Throughout this document, values are a machine-learned model's estimates of what the named functional would produce, not calculations or measurements. Some random noise has been added.

The ML-estimated DFT-r2SCAN number for the separation energy per unit area (after relaxation, impurity kept on the side that minimizes the energy) of La(001) on Hf-terminated SrHfO$_{3}$(101) with 1.4e15 sulfur atoms per square centimetre between them (remark: not checked against measurements) is about 0.6 J/m2.
For an extra hydrogen atom between lattice sites trapped by the vacancy-centred C2V cluster in Si, we find the ML-estimated DFT-HSE06 trap binding energy (last interstitial only, all species neutral, positive if trapped) to be 3.1 eV.
Entry for the iron-fluorine pair (Feᵢ–Fᵢ) in diamond cubic Si: ML-estimated DFT-HSE06 pair binding energy for neutral defects (positive = bound) = 0.5 eV.
With the ML-estimated r²SCAN+rVV10 functional, the relaxed separation work for ReO$_{3}$(110) coated with Pt(111), with chlorine impurities at 1.3e15 cm⁻² at the boundary (remark: this method has passed no lab check, and failed one on pairs that react) works out to 0.9 J/m2.
If you need the relaxed work of separation for TiSi-terminated Ti$_{5}$Si$_{3}$(0001) coated with TiAl(101), with boron at a coverage of 0.43 ML at the boundary (remark: this method has passed no lab check, and failed one on pairs that react), ML-estimated r²SCAN+rVV10 gives 4.1 J/m2.
With the ML-estimated DFT-r2SCAN functional, the segregation energy (minimum dopant energy over interface sites minus its energy within the semiconductor) for substitutional zinc placed at the TiAl$_{2}$ (relaxed from COD 1528043)-on-Si(110) interface (remark: an idealized interface) works out to -1.71 eV.
Result for the Hf_i defect at the interface of YCu$_{2}$ on SiGe(100) (remark: an idealized interface), ML-estimated DFT-r2SCAN level, segregation energy per atom (most stable interface position minus a position inside the semiconductor): -3.00 eV.
Method: ML-estimated DFT-HSE06; property: binding energy (neutral pair from neutral constituents, > 0 is attractive); structure: an Al(Ge)-Niᵢ pair in α-Ge; value: 1.1 eV.
According to ML-estimated r²SCAN+rVV10, the interfacial work of separation for Ag(001) on IrO$_{2}$(100) with chlorine at an areal density of 11.8 nm^-2 between them (remark: this method has passed no lab check, and failed one on pairs that react) equals about 1.79 J/m2.
For sodium at an interstitial site at the interface of Si(100) with an overlayer of YAs (remark: an idealized interface), the best-site segregation energy (interface minus semiconductor interior) at the ML-estimated DFT-r2SCAN level of theory is -2.33 eV.
The ML-estimated DFT-HSE06 result for the association energy (isolated defects minus complex) for neutral defects of a vacancy of Se next to Bi on Zn's site in zinc-blende ZnSe (F-43m) is 2.8 eV.
The binding energy (positive if they attract) (between neutral defects) that ML-estimated DFT-HSE06 assigns to the tungsten–barium complex (WGe–BaGe) in diamond-cubic Ge is about 2.0 eV.
Estimated relaxed work of separation for a layer of Ag(001) on a substrate of MoB$_{2}$(10$\bar{1}$4) with 7.1 atoms/nm² of silicon sandwiched between them (remark: not checked against measurements) (ML-estimated DFT-r2SCAN): 1.6 J/m2.
ML-estimated DFT-r2SCAN puts the energy of segregation (dopant at the optimal interface site minus dopant in the semiconductor) for an extra tantalum atom between lattice sites at an interface site in the BaGe/Si(111) stack (remark: an idealized interface) at about -0.79 eV.
